# A fitted model's guesses for known or invented materials (not simulated directly)

formula, space group, case, theory, migration energy [eV]
BaSi₂S₅, R3̄c, "Sᵢ migration, path: the easiest", ML-HSE06 on a learned potential's paths, 0.62
ZrVCd3PAt9, P-1, "Cd migration by the interstitial mechanism, path: the easiest", ML-r²SCAN on a learned potential's paths, 0.50
TiMoSe4, P-6m2, "Se migration by the interstitial mechanism, path: the easiest", ML-HSE06 on a learned potential's paths, 0.40
strontium disilicide, P6/mmm, "Si vacancy migration, path: the easiest", ML-r²SCAN on a learned potential's paths, 0.53
RbMnO₂, P1̄, "Mn vacancy migration, ion charge: 2, path: the easiest", ML-r²SCAN on a learned potential's paths, 1.52
Th₆GaHg₃Mo₃, Cm, "Mo vacancy migration, path: the easiest", ML-r²SCAN on a learned potential's paths, 1.91
TiPtGe, F-43m, "Ge migration by the interstitial mechanism, path: the easiest", ML-HSE06 on a learned potential's paths, 1.16
V3Ir, Pm-3m, "V migration by the vacancy mechanism, path: the easiest", ML-r²SCAN on a learned potential's paths, 0.93
Y₂MgSb₄, P4̄m2, "Yᵢ migration, path: the easiest", ML-r²SCAN+rVV10 on a learned potential's paths, 0.89
TiO(SO₃), P2₁2₁2₁, "O vacancy migration, ion charge: -2, path: the easiest", ML-r²SCAN on a learned potential's paths, 0.68
Si3C2S2, P-4m2, "Si migration by the vacancy mechanism, charge: 3, path: the easiest", ML-HSE06 on a learned potential's paths, 1.78
Zr₄CoC₃, P6̄2m, "Coᵢ migration, path: the easiest", ML-r²SCAN on a learned potential's paths, 1.12
InGaN2, P-4m2, "In migration by the vacancy mechanism, charge: 3, path: the easiest", ML-r²SCAN on a learned potential's paths, 1.75
YCu2Ti, Pmma, "Cu migration by the vacancy mechanism, path: the easiest", ML-r²SCAN on a learned potential's paths, 0.66
Y2ZrMoO8, I-4, "Zr migration by the vacancy mechanism, charge: 2, path: the easiest", ML-r²SCAN on a learned potential's paths, 2.68
Ca4Y6O13, I-43m, "Ca migration by the vacancy mechanism, charge: 2, path: the easiest", ML-HSE06 on a learned potential's paths, 1.35
Ag3AsO4, P-43n, "Ag migration by the vacancy mechanism, charge: 1, path: the easiest", ML-r²SCAN on a learned potential's paths, 0.05
NiS2, P-3m1, "S migration by the vacancy mechanism, charge: -2, path: the easiest", ML-HSE06 on a learned potential's paths, 1.43
BaZr4S8, R-3m, "Ba migration by the vacancy mechanism, charge: 3, path: the easiest", ML-r²SCAN+rVV10 on a learned potential's paths, 1.28
Sr₂Hf₇O₁₆, R3̄, "Srᵢ migration, ion charge: 2, path: the easiest", ML-r²SCAN on a learned potential's paths, 1.63
Bi2CdSe4, R-3m, "Se migration by the interstitial mechanism, path: the easiest", ML-HSE06 on a learned potential's paths, 0.57
ZnHoGaO₄, R3m, "Zn vacancy migration, ion charge: 2, path: the easiest", ML-r²SCAN on a learned potential's paths, 1.10
Co₂BSe, I4̄2d, "Se vacancy migration, path: the easiest", ML-HSE06 on a learned potential's paths, 1.65
Al2Si3N6, Cm, "N migration by the vacancy mechanism, charge: -3, path: the easiest", ML-HSE06 on a learned potential's paths, 2.25